Surrogate-model predictions

At the ML-HSE06 level, the 1NN complex of N substituting for C with the Sc-on-C substitution in 4H-SiC shows a binding energy (positive if they attract) (N_C(+1) + Sc_C(-1) → N_C–Sc_C(0)) of 0.88 eV.
According to ML-HSE06, interstitial K beside W on the Hf site in monoclinic HfO2 has a binding energy (positive if they attract) (between neutral defects) of 1.23 eV.